Calculated results with some random noise added

crystal & space group & system & functional & remark & result \\
\hline
zinc-blende indium phosphide & F-43m, #216 & beryllium–nitrogen defect pair (Be$_{In}$–N$_{P}$) & approximate HSE06 & - & E$_{bind}$ for E$_{F}$ at midgap (energy cost of separating the pair) -0.27 eV \\
4H-SiC & P63mc & vacancy of Si next to interstitial H & approximate HSE06 & v_Si–H_i can rearrange into a lower defect; v_Si can rearrange into a lower defect & E$_{bind}$ for (V$_{Si}$–H$_{i}$)′′ from V$_{Si}$′ + H$_{i}$′ (energy cost of separating the pair) 4.14 eV \\
h-BN & P63/mmc & N on B's site next to O on N's site & approximate HSE06 & - & E$_{bind}$ for (N$_{B}$–O$_{N}$)$^{•}$ from N$_{B}^{×}$ + O$_{N}^{•}$ (energy cost of separating the pair) 0.88 eV \\
diamond cubic silicon & Fd-3m, #227 & aluminum–silicon defect pair (Al$_{Si}$–Si$_{i}$) & approximate HSE06 & Al_Si–Si_i(+1) has rearranged away from the named sites & E$_{bind}$ for E$_{F}$ at the CBM (energy cost of separating the pair) 0.58 eV \\
monoclinic hafnium oxide & - & tungsten–oxygen defect pair (W$_{Hf}$–O$_{i}$) & approximate HSE06 & - & E$_{bind}$ for (W$_{Hf}$–O$_{i}$)$^{•••}$ from W$_{Hf}^{••}$ + O$_{i}^{•}$ (energy cost of separating the pair) -1.06 eV \\
β-silicon nitride & - & carbon–titanium defect pair (C$_{Si}$–Ti$_{Si}$) & approximate HSE06 & - & E$_{bind}$ for neutral defects (energy cost of separating the pair) 0.88 eV \\
α-quartz silica & P3$_{2}$21, #154 & fluorine–sulfur defect pair (F$_{O}$–S$_{O}$) & approximate HSE06 & - & E$_{bind}$ for (F$_{O}$–S$_{O}$)′ from F$_{O}$′ + S$_{O}^{×}$ (energy cost of separating the pair) 0.97 eV \\
ordered Hf$_{0.5}$Zr$_{0.5}$O$_{2}$ & Pc, #7 & lanthanum–titanium defect pair (La$_{Zr}$–Ti$_{Hf}$), ordered alloy & approximate HSE06 & the host may rearrange around La_Zr–Ti_Hf(+1); the host may rearrange around La_Zr(+2); the host may rearrange around Ti_Hf(+2) & E$_{bind}$ for Fermi level at the host's own trapped hole's level (energy cost of separating the pair) 0.37 eV \\